Surrogate-model predictions

Calculations on orthorhombic WP2 (111) deposited on tetragonal AgAlS2 (101) with surrogate r²SCAN+rVV10 (remark: this method failed a lab check: work of separation) yield a W_sep of 1.19 J/m2.